Values estimated by a neural network for real and hypothetical materials (not first-principles results)

We ran ML-r2SCAN+rVV10 with HSE06 band edges on NdSb(100) (Fm3̄m)/Ge(100) (Fd3̄m) (remark: this method failed a lab check; 4f levels left out) and found that its ΦBn is 0.6 eV.

When Cmcm SrSn(010) on Fm-3m Li3Sb(100) is calculated with ML-r2SCAN+rVV10 with HSE06 band edges (remark: this method failed a lab check), the ΦBn is 0.5 eV.

We ran ML-r2SCAN+rVV10 with HSE06 band edges on Nb₃Te₄(112̄0) (P6₃/m)/BeTe(111)B (F4̄3m), lattice match 2 (remark: this method failed a lab check) and found that its ΦBn is 1.7 eV.

When Lu(0001) (P6₃/mmc)/Cu₃VSe₄(100) (P4̄3m), lattice match 2 is calculated with ML-r2SCAN+rVV10 with HSE06 band edges (remark: this method failed a lab check), the ΦBn is 0.6 eV.

When Ni(100) (Fm3̄m)/GeAsSe(001) (Pnna) is calculated with ML-r2SCAN+rVV10 with HSE06 band edges (remark: this method failed a lab check), the ΦBn is 1.2 eV.

When ScAl₃(100) (Pm3̄m)/RbSmS₂(101̄4) (R3̄m), lattice match 3 is calculated with ML-r2SCAN+rVV10 with HSE06 band edges (remark: this method failed a lab check; 4f levels left out), the ΦBn is 0.5 eV.

When Fm-3m CoSi2(111) on Imma Ca3GeO(001) is calculated with ML-r2SCAN+rVV10 with HSE06 band edges (remark: this method failed a lab check), the ΦBn is 0.8 eV.

When V₂B₃(111) (Cmcm)/VFeSb(110) (F4̄3m) is calculated with ML-r2SCAN+rVV10 with HSE06 band edges (remark: this method failed a lab check), the ΦBn is 0.6 eV.

We ran ML-r2SCAN+rVV10 with HSE06 band edges on YSi₂(112̄0) (P6/mmm)/Ba₂NF(101̄4) (R3̄m) (remark: this method failed a lab check) and found that its ΦBn is 0.3 eV.

We ran ML-r2SCAN+rVV10 with HSE06 band edges on Pm-3m ThRh3(111) on P63/m Sr4Ta2O9(0001) (remark: this method failed a lab check) and found that its ΦBn is 1.8 eV.

We ran ML-r2SCAN+rVV10 with HSE06 band edges on Sr(0001) (P6₃/mmc)/Ba₃P₂O₈(0001) (R3̄m) (remark: this method failed a lab check) and found that its ΦBn is 1.7 eV.

When Fm-3m PrH2(111) on P-3m1 ThCu2P2(0001) is calculated with ML-r2SCAN+rVV10 with HSE06 band edges (remark: this method failed a lab check; 4f levels left out), the ΦBn is -0.2 eV.